# Neural-network predictions for possibly hypothetical materials (not simulated directly)

HfBa₂O₃F₂ (P4/nmm, no. 129), O-site N (NO) by ML-DD-RSH-CAM (remark: further charges may be stable) -> transition level above valence band (0/-1) 3.63 eV
AlCdSbTe (R3m, no. 160), Al-site Mg (MgAl) by ML-HSE (remark: further charges may be stable) -> transition level above valence band (0/-1) 0.03 eV
LaAl3P4 (P-43m), interstitial P by ML-r2SCAN with HSE06 band edges (remark: further charges may be stable) -> transition level above valence band (0/-1) 1.14 eV
silver beryllium indium telluride AgBe₂InTe₄ (I-42m, no. 121), antisite Be on the In sublattice (BeIn) by ML-HSE (remark: further charges may be stable) -> transition level above valence band (0/-1) 0.04 eV
Ca4Al2Si2O11 (C2), In on Al's site by ML-r2SCAN with HSE06 band edges (remark: further charges may be stable) -> transition level above valence band (0/-1) 5.73 eV
ordered W₀.₅Mo₀.₅S₂ (P-6m2, no. 187), interstitial H (Hᵢ) by ML-DD-RSH-CAM (remark: further charges may be stable) -> transition level above valence band (0/-1) 1.27 eV
BeCN₂ (I-4m2, no. 119), Be-site Ni (NiBe) by ML-DD-RSH-CAM (remark: further charges may be stable) -> transition level above valence band (0/-1) 4.08 eV
K3GaV2O8 (C2), K on V's site by ML-HSE (remark: further charges may be stable) -> transition level above valence band (0/-1) 2.71 eV
CaY3HfSb3Se12 (Pbca), Ta on Hf's site by ML-HSE (remark: further charges may be stable) -> transition level above valence band (0/-1) 1.40 eV
NbCr₃Ba₃Si₂O₁₄ (P321, no. 150), O-site C (CO) by ML-HSE (remark: further charges may be stable) -> transition level above valence band (0/-1) 2.31 eV
Hf9Zr3Te8Se16 (Pbca), interstitial H by ML-r2SCAN+rVV10 with HSE06 band edges (remark: further charges may be stable) -> transition level above valence band (0/-1) 0.67 eV
NbCu₂SmSr₂O₈ (I4/mcm, no. 140), Sr-site Lu (LuSr) by ML-PBE0 (remark: further charges may be stable; 4f levels left out) -> transition level above valence band (0/-1) 3.08 eV
Ga2S3 (P61), Ba on Ga's site by ML-r2SCAN with HSE06 band edges (remark: further charges may be stable) -> transition level above valence band (0/-1) 0.94 eV
magnesium mercury tin sulfide MgHgSnS₄ (Imma, no. 74), antisite Mg on the S sublattice (MgS) by ML-DD-RSH-CAM (remark: further charges may be stable) -> transition level above valence band (0/-1) 1.97 eV
Ba3Te2O9 (P63/mmc), N on O's site by ML-HSE (remark: further charges may be stable) -> transition level above valence band (0/-1) 2.24 eV
Mg4SiSnPN7 (R3), Mg vacancy by ML-r2SCAN+rVV10 with HSE06 band edges (remark: further charges may be stable) -> transition level above valence band (0/-1) 1.13 eV